Surrogate-model predictions

Task: estimate the estimated r2SCAN+rVV10 result for In(110) (I4/mmm)/NiSi₃P₄(100) (I4̄2m) (remark: this method failed a lab check: work of separation).
Answer: work per unit area to separate the interface into two free surfaces 1.24 J/m^2

Q: What does estimated r2SCAN+rVV10 give for P63/mmc Re(0001) on Fm-3m TbTe(100)?
A: The work per unit area to separate the interface into two free surfaces is 2.17 J/m^2.

Q: What does estimated r2SCAN+rVV10 give for CdSiAs₂(110) (I4̄2d)/NaTlO₂(101̄4) (R3̄m)?
A: The work per unit area to separate the interface into two free surfaces is 0.35 J/m^2.

Task: estimate the estimated r2SCAN+rVV10 result for TiB₂(0001) (P6/mmm)/IrGe(011) (Pnma).
Answer: work per unit area to separate the interface into two free surfaces 4.66 J/m^2

Q: What does estimated r2SCAN+rVV10 give for Hf₅Ge₃(101̄0) (P6₃/mcm)/NbN(101̄1) (P6̄m2)?
A: The work per unit area to separate the interface into two free surfaces is 3.69 J/m^2.

Q: What does estimated r2SCAN+rVV10 give for NiGe(001) (Pnma)/FePd(001) (P4/mmm)?
A: The work per unit area to separate the interface into two free surfaces is 3.45 J/m^2.

Q: What does estimated r2SCAN+rVV10 give for ZrSi₂(021) (Cmcm)/TiRe(100) (Pm3̄m)?
A: The work per unit area to separate the interface into two free surfaces is 5.12 J/m^2.

Task: estimate the estimated r2SCAN+rVV10 result for TiSe(101̄0) (P6₃/mmc)/YRh₂(100) (Fd3̄m).
Answer: work per unit area to separate the interface into two free surfaces 2.2 J/m^2

Task: estimate the estimated r2SCAN+rVV10 result for ScSi(001) (Cmcm)/Cu₂CdGeS₄(010) (Pmn2₁) (remark: this method failed a lab check: work of separation).
Answer: work per unit area to separate the interface into two free surfaces 1.29 J/m^2

Q: What does estimated r2SCAN+rVV10 give for MoSe₂(0001) (P6₃/mmc)/BaMoO₄(101) (I4₁/a)?
A: The work per unit area to separate the interface into two free surfaces is 0.3 J/m^2.

Q: What does estimated r2SCAN+rVV10 give for In(101) (I4/mmm)/RuSb₂(010) (Pnnm) (remark: this method failed a lab check: work of separation)?
A: The work per unit area to separate the interface into two free surfaces is 1.29 J/m^2.

Task: estimate the estimated r2SCAN+rVV10 result for CuPd(110) on GeO2(0001) (quartz structure) (remark: this method failed a lab check: a work of adhesion's change between two substrates).
Answer: reversible work per unit area to separate the interface into two free surfaces 0.56 J/m^2